Estimated by a model fitted to DFT

wurtzite GaN, Mg replacing a Ga atom paired with a Fe_i interstitial
functional: ML-predicted HSE06
binding energy for E_F pinned at mid-gap: 0.84 eV

α-quartz SiO2 in P3221, Sc_Si substitution next to a missing oxygen atom
functional: estimated HSE06
remark: shallow levels aren't counted
+1/-1 thermodynamic level (from VBM): 4.2 eV

monoclinic HfO2 in P21/c, Li interstitial paired with an interstitial Li atom at nearest-neighbour distance
functional: estimated HSE06
remark: shallow levels aren't counted
+2/0 level relative to the VBM: 4.99 eV

corundum (Al2O3), Be on Al's site next to Br on O's site
functional: estimated HSE06
equilibrium binding energy at the conduction band's bottom: 0.69 eV

zinc-blende AlAs, N on As's site next to Re on Al's site
functional: estimated HSE06
remark: shallow levels aren't counted
location of ε(0/-1) above the valence band edge: 1.82 eV

SiC in F-43m, In_int(+1), 3C
functional: estimated r2SCAN
migration enthalpy: 2.31 eV

rutile GeO2 in P42/mnm, V_Ge-V_Ge pair
functional: ML-estimated HSE06
remark: shallow levels aren't counted
-3/-4 ionization level above the VBM: 2.27 eV

Hf0.5Zr0.5O2 in hafnia's polar orthorhombic form, with Hf and Zr in alternate (001) planes, nearest-neighbor pair of Sc on the Hf site and Ag replacing a Hf atom
functional: surrogate HSE06
remark: shallow levels aren't counted
+1/0 level below the conduction band minimum: 5.03 eV

cubic diamond (C), S on a lattice site paired with interstitial vanadium
functional: ML-estimated DFT-HSE06
association energy (S_C⁰ + vanadiumᵢ⁻ → (S_C–vanadiumᵢ)⁻, positive = bound): 3.48 eV

GaAs, +1 state of diffusing W interstitials, zinc-blende
functional: surrogate r2SCAN
rate-limiting migration barrier: 1.32 eV

MgO in Fm-3m, copper substituting for magnesium next to a Ge_Mg substitution
functional: ML-HSE06
association energy for Cu_Mg(-1) + Ge_Mg(+2) → Cu_Mg–Ge_Mg(+1): 1.23 eV

wurtzite AlN in P63mc, complex of the Ga_Al substitutional defect and Fe substituting for Al at nearest-neighbour separation
functional: ML-predicted HSE06
binding energy for E_F pinned at the conduction band's bottom: -0.01 eV

hexagonal La2O3, C_O-V_La complex
functional: ML-HSE06
remark: shallow levels aren't counted
(+5/+3) level measured from the valence band maximum: 0.96 eV

C-type Sc2O3, Ca_Sc-Mg_Sc complex
functional: ML-predicted HSE06
binding energy (positive if they attract) (Ca_Sc(0) + Mg_Sc(+1) → Ca_Sc–Mg_Sc(+1)): 0.89 eV

hcp Co, Sr on Co moving with a neighbouring V_Co
functional: ML-estimated r2SCAN
activation energy for migration: 1.53 eV

zinc-blende SiGe in F-43m, P at a site normally held by Ge with the Fe interstitial as its nearest neighbour, an ordered alloy
functional: ML-predicted HSE06
remark: shallow levels aren't counted
transition level above valence band (+1/0): 1.1 eV